Estimates from a network trained on simulations for materials that may not exist:

Sm2Ir2Ni (space group Immm) / ML-r2SCAN, quasi-harmonic to first order / mean linear thermal expansion coefficient at 300 K from r2SCAN 9.8 ppm/K
TiC on 6H-SiC(000-1) / ML-r²SCAN / areal energy density of the interface 1.07 J m⁻²
Ce₂ZnNiBiPt (space group P4mm) / ML-r²SCAN / bulk elastic modulus 76 GPa
ML SnS/Nb₂CS₂ / ML-r2SCAN+rVV10 with HSE06 band edges (remark: this method failed a lab check) / n-type SBH 1.90 eV
La₂ZnHfO₆ (space group C2/m) / ML-HSE06 / predicted bandgap energy 5.49 eV
V₃Al gate on amorphous Al₂O₃ / ML-r²SCAN (remark: a learned potential made the glass) / unrelaxed W_sep 2.00 J m⁻²
(0001)-oriented Rb₃GdIn₂O₆ surface (space group P6₃/mcm) / ML-r²SCAN / surface formation energy 0.65 J m⁻²
Au₂CoLa₃O₇ (space group R3m) / ML-r2SCAN+U / bulk elastic modulus 115 GPa
ML SnS/VS₂ / ML-r2SCAN+rVV10 with HSE06 band edges (remark: this method failed a lab check) / n-type SBH 1.83 eV
Nb(110) on Ga2O3(010) (β-gallia structure) / ML-r2SCAN+rVV10 with HSE06 band edges / n-type SBH 0.52 eV
amorphous As86Y7Al7 oxide / an ML model of a learned potential / mass density (ρ) 3.58 g/cc
(101̄0)-oriented Mg₁₂Po₂Se₉S surface (space group P3̄m1), from the bulk band edges / ML-r2SCAN+rVV10 / E_vac − E_VBM 4.96 eV